These calculated values have been blurred a little, so none is exact.

For Be in place of Si at the interface of GaP on Si(001) (1.69×10¹⁴ per cm²), the energy relative to the main interface site (in place of Si, in the seventh atomic layer of Si) at the approximate r2SCAN level of theory is about 1.03 eV.
In this work, the energy relative to the main interface site (as an interstitial, in the interior of Si0.5Ge0.5) for an interstitial copper impurity at the film-substrate interface of Si0.5Ge0.5 on Si(111) (1.95×10¹⁴ per cm²) (remark: another sort of site lies lower; the alloy is an ordered stand-in) at the approximate HSE06 level is 0.24 eV.
For C in place of N at the interface of In0.25Ga0.75N on GaN(0001) (2.85×10¹⁴ per cm²), the energy relative to the main interface site (in place of N, in the interior of GaN) expected from approximate r2SCAN is 0.18 eV.
The approximate r2SCAN number for the energy relative to the main interface site (as an interstitial, in the interior of GaAs) of an interstitial hydrogen atom at the interface of AlAs grown on (001)-oriented GaAs (1.56×10¹⁴ per cm²) (remark: a nearly equal site gives another shift) is 0.06 eV.
For Te in place of As at the interface of In0.25Ga0.75As on GaAs(001) (1.56×10¹⁴ per cm²), the energy relative to the main interface site (in place of As, in the interior of GaAs) at the approximate HSE06 level of theory is 0.0 eV.
Here the energy relative to the main interface site (as an interstitial, in the interior of Si) for an interstitial chlorine impurity at the film-substrate interface of Si0.75Ge0.25 on Si(001) (1.69×10¹⁴ per cm²) (remark: the alloy is an ordered stand-in) is given by approximate r2SCAN as about 0.0 eV.
Result for carbon substituted for nitrogen at the interface of In0.25Ga0.75N grown on GaN(0001) (2.85×10¹⁴ per cm²), approximate HSE06 level, energy relative to the main interface site (in place of N, in the interior of In0.25Ga0.75N): about 0.0 eV.
What does approximate r2SCAN give for the energy relative to the main interface site (in place of Ga, in the interior of Al0.25Ga0.75N) of Mn substituting for Al or Ga at the Al0.25Ga0.75N/GaN(0001) interface (2.85×10¹⁴ per cm²)? 0.05 eV.
We report the approximate r2SCAN energy relative to the main interface site (in place of Si, in the sixth atomic layer of Si0.75Ge0.25) for Be in place of Ge or Si at the interface of Si on Si0.75Ge0.25(001) (1.66×10¹⁴ per cm²) (remark: the alloy is an ordered stand-in) as -0.01 eV.
Note on interstitial copper at the interface of silicon grown on (001)-oriented Si0.75Ge0.25 (1.66×10¹⁴ per cm²) (remark: the alloy is an ordered stand-in): energy relative to the main interface site (as an interstitial, in the interior of Si) with approximate r2SCAN is about 0.03 eV.
Note on N in place of As or P at the interface of In0.5Al0.5As on InP(001) (1.43×10¹⁴ per cm²): energy relative to the main interface site (in place of As, in the first atomic layer of In0.5Al0.5As) with approximate HSE06 is -0.04 eV.
In the approximate r2SCAN description of sulfur substituted for germanium or silicon at the interface of Ge grown on Si(110) (1.59×10¹⁴ per cm²), the energy relative to the main interface site (in place of Ge, in the second atomic layer of Ge) is 0.0 eV.
For antimony substituted for germanium or silicon at the interface of Ge grown on Si(110) (1.59×10¹⁴ per cm²), the approximate r2SCAN energy relative to the main interface site (in place of Si, in the interior of Si) is about -0.04 eV.
Turning to tin occupying the silicon site at the interface of GaP grown on (001)-oriented silicon (1.69×10¹⁴ per cm²), the approximate r2SCAN energy relative to the main interface site (in place of Si, in the third atomic layer of Si) amounts to about 0.1 eV.
For the Cl interstitial at the interface between Ge and the Si(111) substrate (1.95×10¹⁴ per cm²) (remark: another sort of site lies lower), we find the approximate r2SCAN energy relative to the main interface site (in place of Si, in the second atomic layer of Si) to be about -0.47 eV.
Using approximate r2SCAN, we find that the energy relative to the main interface site (in place of Ga, in the first atomic layer of GaAs) for B substituting for Al or Ga at the Al0.25Ga0.75As/GaAs(001) interface (1.56×10¹⁴ per cm²) is 0.05 eV.
We consider the Si0.5Ge0.5/Si(001) heterostructure with an interfacial Ge or Si atom replaced by Al (1.69×10¹⁴ per cm²) (remark: the alloy is an ordered stand-in), for which the approximate r2SCAN energy relative to the main interface site (in place of Si, in the first atomic layer of Si0.5Ge0.5) is 0.12 eV.
Our approximate r2SCAN estimate of the energy relative to the main interface site (in place of Al, in the interior of Al0.25Ga0.75N) for Ge substituting for Al or Ga at the Al0.25Ga0.75N/GaN(0001) interface (2.85×10¹⁴ per cm²) is 0.0 eV.
